Estimated by a model fitted to DFT

Q: What does ML-r2SCAN+rVV10 give for the ErMg(110) [Pm-3m]/Hf2Ge(112) [I4/mcm] interface?
A: The W_sep is 2.74 J/m2.

Q: What does ML-r2SCAN+rVV10 give for Pm-3m NdZn(111) on Pm-3m HfRu(111)?
A: The W_sep is 3.59 J/m2.

Q: What does ML-r2SCAN+rVV10 give for the CoGa3(111) [P42/mnm]/WSi2(110) [I4/mmm] interface?
A: The W_sep is 2.74 J/m2.

Task: estimate the ML-r2SCAN+rVV10 result for the ZrTe(11-20) [P-6m2]/MoSe2(0001) [P63/mmc] interface (remark: this method failed a lab check: work of separation).
Answer: W_sep 0.4 J/m2

Task: estimate the ML-r2SCAN+rVV10 result for Pmmn CuTe(001) on Pnma InSbS3(001) (remark: this method failed a lab check: work of separation).
Answer: W_sep 0.27 J/m2

Task: estimate the ML-r2SCAN+rVV10 result for the CeO2(111) [Fm-3m]/Mg2Ge(111) [Fm-3m] interface.
Answer: W_sep 1.22 J/m2

Task: estimate the ML-r2SCAN+rVV10 result for P-421c Pd4Se(100) on P63mc MoN(10-11).
Answer: W_sep 3.16 J/m2

Task: estimate the ML-r2SCAN+rVV10 result for the SrN2O6(100) [Pa-3]/PbTiO3(100) [Pm-3m] interface.
Answer: W_sep 0.59 J/m2

Q: What does ML-r2SCAN+rVV10 give for the Al(100) [Fm-3m]/KInTe2(110) [I4/mcm] interface (remark: this method failed a lab check: work of separation)?
A: The W_sep is 0.67 J/m2.

Q: What does ML-r2SCAN+rVV10 give for the TiO(20-1) [C2/m]/InGaO3(10-10) [P63/mmc] interface (remark: this method failed a lab check: work of separation)?
A: The W_sep is 2.12 J/m2.

Task: estimate the ML-r2SCAN+rVV10 result for Pm-3m YPt3(100) on I4/mmm RbAgO(110) (remark: this method failed a lab check: work of separation).
Answer: W_sep 1.16 J/m2

Task: estimate the ML-r2SCAN+rVV10 result for Cmcm BaPd(111) on Pmmn CuTe(001).
Answer: W_sep 0.96 J/m2